README: all listed values are machine-learned estimates of what the stated method would give and should not be cited as calculations or measurements. Some random noise has been added.

ML-predicted HSE06 hybrid DFT puts the total complex binding energy (summed formation energies of the neutral constituents minus that of the neutral cluster) for a vacancy decorated with two In and one Sb on adjacent substitutional sites in Ge at about 3.60 eV.
The short answer is that the ML-predicted r2SCAN meta-GGA segregation energy per atom (most stable interface position minus a position inside the semiconductor) for ZrB$_{12}$ on Si (110) with one tantalum atom in an interstitial position at the interface (remark: an idealized interface) is -2.4 eV.
Applied to the Li_i defect attached to a vacant site bordered by two Ga in substitutional positions in Si-I (remark: all defects neutral), ML-predicted HSE06 hybrid DFT gives the interstitial-to-cluster binding energy as 1.2 eV.
The binding energy (positive if they attract) (between neutral defects) obtained with ML-predicted HSE06 hybrid DFT for vanadium on Si's site next to interstitial F in zinc-blende SiGe (F-43m, an ordered alloy) is about 2.45 eV.
With exchange and correlation described by ML-predicted r2SCAN meta-GGA, the minimum segregation energy (interface minus semiconductor interior, at the most favourable site) for the Ru_i defect at the interface of Ge (100) with an overlayer of SrSi (remark: an idealized interface) is about -1.74 eV.
Q: What is the ML-predicted r2SCAN+rVV10 relaxed work of separation (cost per unit area of detaching the film, with the impurity on the more favourable face) for the Ir (111)/baddeleyite-type ZrO$_{2}$ (111) junction incorporating a sheet density of 1.0e15 carbon atoms per cm² (remark: this method failed a lab check: a work of adhesion's change between two substrates)? A: 1.25 J m⁻².
The value we adopt for the ML-predicted HSE06 hybrid DFT pair binding energy for neutral pair from neutral constituents (energy released on pairing) of a defect pair of a substitutional barium dopant and a substitutional iron dopant (Ba_Si–Fe_Si) in diamond cubic elemental silicon is 1.9 eV.
We consider a single nitrogen atom replacing Si sitting between the Sr$_{5}$Si$_{3}$ film and the SiGe (100) surface (remark: an idealized interface), for which the ML-predicted r2SCAN meta-GGA segregation energy (negative when the best interface site is more stable than a site inside the semiconductor) is about -3.5 eV.
For interstitial scandium at the boundary between Si (100) and a film of amorphous Tb$_{2}$O$_{3}$ (remark: an idealized interface; a learned potential made the glass), the ML-predicted r2SCAN meta-GGA segregation energy is -3.9 eV.
Here the impurity-modified work of separation for MoSi$_{2}$ (001) coated with Tl (0001), with an amount of chlorine equivalent to 1.44 ML at the boundary (remark: this method has passed no lab check, and failed one on pairs that react) is given by ML-predicted r2SCAN+rVV10 as about 0.7 J m⁻².
Within the ML-predicted HSE06 hybrid DFT approximation, the association energy for neutral pair from neutral constituents (positive if bound) for germanium-site lithium paired with a sulfur interstitial defect (Li<sub>Ge</sub>–S<sub>i</sub>) in zincblende Si<sub>0.5</sub>Ge<sub>0.5</sub> (F-43m, #216, ordered alloy structure) takes the value 3.0 eV.
When a single niobium interstitial at the interface that Si (100) forms with Ni$_{3}$Sn$_{4}$ (remark: an idealized interface) is treated with ML-predicted r2SCAN meta-GGA, the segregation energy per atom (most stable interface position minus a position inside the semiconductor) is -1.9 eV.
Evaluating the binding energy (neutral pair from neutral constituents, > 0 is attractive) for a phosphorus dopant on a nitrogen site paired with a calcium dopant on a silicon site (P_N–Ca_Si) in β-trisilicon tetranitride (P6_3/m) with ML-predicted HSE06 hybrid DFT gives 3.7 eV.
